Output of a DFT surrogate for materials that may not exist.

Calculations on crystalline Ti3WN4/HfO2 with ML-r2SCAN (remark: a learned potential made the glass) yield an unrelaxed work of adhesion of 2.03 J m-2.

Calculations on amorphous gallium lanthanum silicon tungsten oxide (La/(Ga+La+Si+W) = 0.24, Si/(Ga+La+Si+W) = 0.16, W/(Ga+La+Si+W) = 0.08) with ML-r2SCAN with HSE06's shift (remark: a learned potential made the glass; this method failed a lab check) yield a predicted Tauc gap of 4.64 eV.